These calculated values have been blurred a little, so none is exact.

With the approximate hybrid DFT (HSE06) functional, the metastable (+/0) thermodynamic transition level above the valence band edge for Ge$_\text{La}$–N$_\text{O}$ in hexagonal La$_2$O$_3$ (P$\bar{3}$m1) works out to 0.9 eV.
Using approximate DFT (r2SCAN), we find that the E$_{seg}$ (relative to bulk Si$_{0.5}$Ge$_{0.5}$) for substitutional Pb on Ge or Si sites at the Si$_{0.5}$Ge$_{0.5}$/Si(111) interface (0.65×10¹⁴/cm²) (remark: the alloy is an ordered stand-in) is about -0.2 eV.
For the change in band lineup (Al$_{0.25}$Ga$_{0.75}$As minus GaAs) of scandium substituted for aluminum or gallium at the interface between Al$_{0.25}$Ga$_{0.75}$As and the GaAs(001) substrate (1.56×10¹⁴/cm²), approximate hybrid DFT (HSE06) yields -0.01 eV.
We consider the monoclinic YNbO$_4$(010)/wurtzite-derived Zn$_2$PN$_3$(100) heterointerface, for which the approximate r2SCAN+rVV10 with HSE06 band edges ΔE$_c$ (YNbO$_4$ relative to Zn$_2$PN$_3$) is about -0.41 eV.
With exchange and correlation described by approximate hybrid DFT (HSE06), the pairing energy (Fermi level at the host's own trapped hole's level, energy cost of separating the pair) for Mg$_\text{Hf}$–S$_\text{O}$ in monoclinic HfO$_2$ (P2$_1$/c) (remark: Mg_Hf–S_O(+6) may not be converged; the host may rearrange around Mg_Hf(+2); S_O(+8) may not be converged) is about 2.55 eV.
System: In$_\text{Ge}$–F$_\text{i}$ in Ge; functional: approximate hybrid DFT (HSE06); pairing energy (neutral pair from neutral constituents, energy cost of separating the pair): 0.83 eV.
At the approximate DFT (r2SCAN) level, the highest saddle-point energy for solute jumps for C migration by the vacancy mechanism in SnO (P4/nmm, tetragonal, on O's site, paired with a vacancy of O, charge 0) is 1.49 eV.
Our approximate hybrid DFT (HSE06) estimate of the 2D migration barrier in the (0 0 1) plane for diffusion of interstitial S in hexagonal La$_2$O$_3$ (P$\bar{3}$m1, 2+ charge state) is 1.50 eV.
